{"formula": "hexagonal Hf", "sg": "#194", "case": "dilute Ga impurity", "xc": "ML-r2SCAN", "solution energy E_sol (elemental solute reference) [eV]": -0.6}
{"formula": "cubic Ca₃SbBr₃", "sg": "#221", "xc": "ML-r²SCAN and r²SCAN+rVV10", "static dielectric constant κ": 10}
{"formula": "monoclinic Ca₃Tb₄Cr₃Co₃S₁₅", "sg": "#11", "xc": "ML-r2SCAN", "electron effective mass m* [m₀]": 3}
{"formula": "Ba2V4Fe3As2O19", "sg": "C2", "case": "at 300 K", "xc": "ML-r²SCAN+U", "isotope-pure lattice thermal conductivity (LTC) [W/mK]": 1.8}
{"formula": "2L-Pt₂TlSe₃", "xc": "ML-r²SCAN+rVV10", "remark": "this method failed a lab check", "separation energy per unit area [J/m2]": 0.48}
{"formula": "Y8Sc7SbO24", "sg": "P-1", "case": "(001) surface", "xc": "ML-r2SCAN", "surface energy per unit area [J/m2]": 1.2}
{"formula": "KTaO3/SrHf0.5Ge0.5O3 on KTaO3(001)", "xc": "an ML model of a dielectric-dependent hybrid + spin-orbit coupling", "remark": "this method failed a lab check", "conduction band offset E_c(second layer) − E_c(first layer) [eV]": 2.9}
{"formula": "tetragonal Ge₄Sb₄PdPt₇", "sg": "#123", "xc": "ML-r2SCAN", "predicted bandgap [eV]": 0.0}
{"formula": "CuZn(110) on Al-ended Ti3AlC2(0001) (312 MAX structure)", "xc": "ML-r²SCAN+rVV10", "remark": "this method failed a lab check", "interface separation energy [J/m2]": 2.8}
{"formula": "RbCdSnAs2", "sg": "P-1", "xc": "ML-r²SCAN+rVV10, without spin-orbit coupling, over all directions", "electron effective mass m* [m₀]": 0.4}
{"formula": "orthorhombic Sm₂Ir₂Cu", "sg": "#71", "case": "(010) face", "xc": "an ML model of the study of adsorption in HSE06+D4 (starting from r²SCAN's structures)", "E_ads(H) from HSE06+D4 [eV]": -1.0}
{"formula": "1L Bi₂Te₃ in contact with ZrC(100)", "xc": "ML-r²SCAN+rVV10", "unrelaxed interfacial cleavage energy [J/m2]": 0.5}
{"formula": "tetragonal Dy₃U₂Ir₄", "sg": "#139", "case": "(001) face", "xc": "ML-r2SCAN", "surface energy per unit area [J/m2]": 1.2}
{"formula": "monoclinic YSbO₄", "sg": "#15", "case": "vacancy on the yttrium sublattice (V(Y))", "xc": "ML-HSE06", "remark": "further charges may be stable", "(0/1−) thermodynamic transition level above the valence band edge [eV]": 1.7}
{"formula": "trigonal SrCaNi₃", "sg": "#156", "xc": "ML-r²SCAN+rVV10", "K_0 [GPa]": 43}
{"formula": "monoclinic SrGa₂O₄", "sg": "#14", "case": "nitrogen incorporated on the oxygen sublattice (N(O))", "xc": "ML-r²SCAN with HSE06 band edges", "remark": "further charges may be stable", "(1+/0) thermodynamic transition level above the valence band edge [eV]": 2.1}
{"formula": "cubic Zr₇SiN₈", "sg": "#225", "case": "V(N) migration, path: the easiest", "xc": "ML-r²SCAN on a learned potential's paths", "migration barrier [eV]": 2.4}
{"formula": "monoclinic K₁₂Ba₃Te₄As₄O₃", "sg": "#14", "xc": "ML-r²SCAN+rVV10", "effective mass (holes) [m₀]": 5}
{"formula": "tetragonal CeAgAsO", "sg": "#129", "case": "neutral vacancy on the oxygen sublattice (V(O)), O-rich chemical potentials", "xc": "ML-r2SCAN", "E_f [eV]": 5.6}
{"formula": "trigonal CuScS₂", "sg": "#156", "case": "bromine incorporated on the sulfur sublattice (Br(S))", "xc": "ML-r²SCAN with HSE06 band edges", "remark": "further charges may be stable", "(1+/0) thermodynamic transition level above the valence band edge [eV]": 1.9}
{"formula": "β-Al0.25In0.25Ga1.5O3/β-Al1.5Ga0.5O3 on β-Ga2O3(010)", "xc": "an ML model of a dielectric-dependent hybrid + spin-orbit coupling", "remark": "this method failed a lab check", "valence band offset E_v(first layer) − E_v(second layer) [eV]": 0.1}
{"formula": "trigonal Ga₃₆PN₃₅", "sg": "#156", "xc": "ML-HSE06", "predicted bandgap [eV]": 2.8}
{"formula": "monoclinic Cs₆La₈O₁₅", "sg": "#12", "xc": "ML-LDA", "K_0 [GPa]": 64}
{"formula": "cubic Co₅MnSe₈", "sg": "#216", "xc": "ML-r2SCAN", "formation enthalpy [eV atom⁻¹]": -0.4}
{"formula": "V₅Si₃/GaAs(001) interface", "xc": "ML-r²SCAN with HSE06 band edges", "remark": "this method failed a lab check", "Schottky barrier to the conduction band [eV]": 0.6}
{"formula": "Co(0001) on a polar orthorhombic hafnia-structured HfO₂(110) substrate", "xc": "ML-r²SCAN+rVV10", "remark": "this method failed a lab check", "interface separation energy [J/m2]": 1.8}
{"formula": "monoclinic TaSn₂Bi₃O₁₀", "sg": "#4", "xc": "ML-HSE06", "predicted bandgap [eV]": 2.1}
{"formula": "β-AlIn0.25Ga0.75O3/β-Al1.25In0.25Ga0.5O3 on β-Ga2O3(010)", "xc": "an ML model of a dielectric-dependent hybrid + spin-orbit coupling", "remark": "this method failed a lab check", "conduction band offset E_c(second layer) − E_c(first layer) [eV]": 0.1}
{"formula": "orthorhombic Sr₂VN₃", "sg": "#36", "xc": "ML-r2SCAN", "electronic dielectric constant": 5.8}
{"formula": "tetragonal SrPo₃O₈", "sg": "#84", "case": "nickel incorporated on the oxygen sublattice (Ni(O)), optimal growth conditions for forming the defect", "xc": "ML-r²SCAN with HSE06 band edges", "remark": "further charges may be stable", "midgap formation energy [eV]": 3.0}
{"formula": "RhGe/diamond(001) interface", "xc": "ML-r2SCAN", "interfacial energy per unit area (γ_int) [J/m2]": 4.2}
{"formula": "tetragonal ThNi₁₅", "sg": "#123", "xc": "ML-r2SCAN", "predicted bandgap [eV]": 0.0}